# Machine-learning estimates for possibly hypothetical materials (not first-principles results)

ML-r2SCAN run on AgCa3O (space group Pm-3m, no. 221) finished: energy of cohesion = 3.7 eV/atom
ML-r2SCAN run on Ca5Eu5Al3Ga2O20 (space group C2/c) finished: energy of cohesion = 5.8 eV/atom
ML-r2SCAN run on YbAl2H8 (space group Fddd, no. 70) finished: energy of cohesion = 2.9 eV/atom
ML-r2SCAN run on Te2C3 (space group Pa-3, no. 205) finished: energy of cohesion = 4.8 eV/atom
ML-r2SCAN+rVV10 run on Sr3B2As2Se6S (space group C2/m, no. 12) finished: energy of cohesion = 4.3 eV/atom
ML-r2SCAN+rVV10 run on P3Se2 (space group I4/mmm, no. 139) finished: energy of cohesion = 3.1 eV/atom
ML-r2SCAN run on SnGeTe3 (space group P-31m, no. 162) finished: energy of cohesion = 3.0 eV/atom
ML-r2SCAN run on WTiC (space group C2/m, no. 12) finished: energy of cohesion = 7.3 eV/atom
ML-r2SCAN run on ZrPtSr3S6 (space group Cc, no. 9) finished: energy of cohesion = 5.0 eV/atom
ML-r2SCAN+rVV10 run on GaVO4 (space group P-3m1) finished: energy of cohesion = 5.5 eV/atom
ML-r2SCAN+rVV10 run on P2Se7 (space group P-1) finished: energy of cohesion = 2.9 eV/atom
ML-r2SCAN+rVV10 run on AgSb2 (space group Pnnm, no. 58) finished: energy of cohesion = 2.8 eV/atom
ML-r2SCAN run on In5Pt9Ca4 (space group R-3m, no. 166) finished: energy of cohesion = 4.8 eV/atom
ML-r2SCAN run on Sn4AlAg5 (space group P-1, no. 2) finished: energy of cohesion = 3.0 eV/atom
ML-r2SCAN+rVV10 run on P3H38C31O2F6 (space group P1, no. 1) finished: energy of cohesion = 4.7 eV/atom
ML-r2SCAN run on Zn3Mn2Sb4 (space group P63/mmc, no. 194) finished: energy of cohesion = 2.4 eV/atom
ML-r2SCAN+rVV10 run on Zr4H12B10S4 (space group P-1) finished: energy of cohesion = 4.8 eV/atom
ML-r2SCAN run on Ta3SiMg4 (space group P4/mmm, no. 123) finished: energy of cohesion = 4.4 eV/atom
ML-r2SCAN run on AuPdThC2 (space group I-4m2, no. 119) finished: energy of cohesion = 6.0 eV/atom
ML-r2SCAN run on Sn5Hf4ZrO15 (space group R-3) finished: energy of cohesion = 6.4 eV/atom
ML-r2SCAN run on InP6 (space group Imma, no. 74) finished: energy of cohesion = 3.2 eV/atom
ML-r2SCAN run on Sn6IrNi (space group C2/m, no. 12) finished: energy of cohesion = 4.0 eV/atom
ML-r2SCAN+rVV10 run on Sn2InAgGeN4 (space group P21/c, no. 14) finished: energy of cohesion = 4.1 eV/atom
ML-r2SCAN run on InMgKSe3 (space group Cc, no. 9) finished: energy of cohesion = 3.3 eV/atom